Neural-network predictions.

ML-RPBE run on Zn₄MgCa₅(102) surface (P4/mmm) finished: OH adsorption energy (RPBE) = -1.80 eV
ML-r2SCAN+rVV10 with HSE06 band edges run on Sr₂TiO₄ (001)/Au (111) interface finished: Schottky barrier height for electrons = 2.09 eV
ML-r2SCAN+rVV10 run on Cu(001) on LaOCl(001) (matlockite structure) (remark: this method failed a lab check) finished: ideal work of separation (W_sep) = 0.49 J/m²
ML-r2SCAN+rVV10 run on Os (101̄0)–Sb₂Te₃ monolayer interface finished: energy per unit area to separate the interface into unrelaxed slabs = 3.36 J/m²